# ML estimates for materials that may not exist (not simulated directly)

- Rb3SeS2 (space group R-3m), calculated at 300 K: ML-r2SCAN+rVV10 κ_L (isotopically pure) 0.92 W m⁻¹ K⁻¹
- Sr4CuF10 (space group C2/m), calculated at 300 K: ML-r2SCAN+U κ_L (isotopically pure) 2.42 W m⁻¹ K⁻¹
- TlScVCl6 (space group P-31c), calculated at 300 K: ML-r2SCAN+U+rVV10 κ_L (isotopically pure) 0.86 W m⁻¹ K⁻¹
- ordered Mg0.4Zn0.6SiO3 (space group Pc), calculated at 300 K: ML-r2SCAN κ_L (isotopically pure) 4.7 W m⁻¹ K⁻¹
- Ba6HfO8 (space group Fm-3m): ML-r2SCAN isotropic average of the lattice thermal conductivity tensor at room temperature without isotopic disorder (phonon Boltzmann equation, r2SCAN meta-GGA) 1.79 W m⁻¹ K⁻¹
- Rb2LiVS4 (space group Fddd), calculated at 300 K: ML-r2SCAN+rVV10 κ_L (isotopically pure) 0.59 W m⁻¹ K⁻¹
- Ga2Sn2O7 (space group C2/c), temperature: 300: ML-r2SCAN isotropic average of the lattice thermal conductivity tensor at room temperature without isotopic disorder (phonon Boltzmann equation, r2SCAN meta-GGA) 5.8 W m⁻¹ K⁻¹
- BaGeSe2 (space group Pmc21), calculated at 300 K: ML-r2SCAN+rVV10 κ_L (isotopically pure) 1.90 W m⁻¹ K⁻¹
- La3In5ZrO14 (space group P321), calculated at 300 K: ML-r2SCAN κ_L (isotopically pure) 1.56 W m⁻¹ K⁻¹
- SnSbO(PO4) (space group P-1), calculated at 300 K: ML-r2SCAN+U κ_L (isotopically pure) 1.34 W m⁻¹ K⁻¹
- Li3NpV2Se6 (space group P-1), at 300 K: ML-r2SCAN κ_L (isotopically pure) 2.04 W m⁻¹ K⁻¹
- Na3Ga3Ge12Si8 (space group Pm-3n), temperature: 300: ML-r2SCAN isotropic average of the lattice thermal conductivity tensor at room temperature without isotopic disorder (phonon Boltzmann equation, r2SCAN meta-GGA) 3.20 W m⁻¹ K⁻¹
- YSn2TaN4 (space group C2/c): ML-r2SCAN isotropic average of the lattice thermal conductivity tensor at room temperature without isotopic disorder (phonon Boltzmann equation, r2SCAN meta-GGA) 5.0 W m⁻¹ K⁻¹
- K4Nd3Si2SbSe9 (space group P-1), calculated at 300 K: ML-r2SCAN+rVV10 κ_L (isotopically pure) 0.60 W m⁻¹ K⁻¹
- CuGa2GeO6 (space group C2/c), calculated at 300 K: ML-r2SCAN κ_L (isotopically pure) 9.4 W m⁻¹ K⁻¹
- Mo2SiSe6 (space group P-3m1), temperature: 300: ML-r2SCAN+rVV10 isotropic average of the lattice thermal conductivity tensor at room temperature without isotopic disorder (phonon Boltzmann equation, r2SCAN meta-GGA) 29.2 W m⁻¹ K⁻¹
- ordered Ge1.5Si0.5Te3 (space group R3), temperature: 300: ML-r2SCAN+rVV10 isotropic average of the lattice thermal conductivity tensor at room temperature without isotopic disorder (phonon Boltzmann equation, r2SCAN meta-GGA) 0.61 W m⁻¹ K⁻¹
- ordered AlTe0.75S0.25 (space group P21/m), temperature: 300: ML-r2SCAN+rVV10 isotropic average of the lattice thermal conductivity tensor at room temperature without isotopic disorder (phonon Boltzmann equation, r2SCAN meta-GGA) 8.7 W m⁻¹ K⁻¹
- Nd2YZnSbO4 (space group Pc): ML-r2SCAN+rVV10 isotropic average of the lattice thermal conductivity tensor at room temperature without isotopic disorder (phonon Boltzmann equation, r2SCAN meta-GGA) 3.12 W m⁻¹ K⁻¹
- terbium(III) selenide (space group Ia-3), calculated at 300 K: ML-r2SCAN κ_L (isotopically pure) 3.18 W m⁻¹ K⁻¹
- GdCuOTe (space group P4/nmm): ML-r2SCAN+rVV10 isotropic average of the lattice thermal conductivity tensor at room temperature without isotopic disorder (phonon Boltzmann equation, r2SCAN meta-GGA) 2.08 W m⁻¹ K⁻¹
- Cu2Mg(VO4)2 (space group P1), at 300 K: ML-r2SCAN κ_L (isotopically pure) 3.3 W m⁻¹ K⁻¹
- SrNiNpS3 (space group Cmcm): ML-r2SCAN isotropic average of the lattice thermal conductivity tensor at room temperature without isotopic disorder (phonon Boltzmann equation, r2SCAN meta-GGA) 2.52 W m⁻¹ K⁻¹
- CsSmGeSe4 (space group P212121), temperature: 300: ML-r2SCAN isotropic average of the lattice thermal conductivity tensor at room temperature without isotopic disorder (phonon Boltzmann equation, r2SCAN meta-GGA) 0.54 W m⁻¹ K⁻¹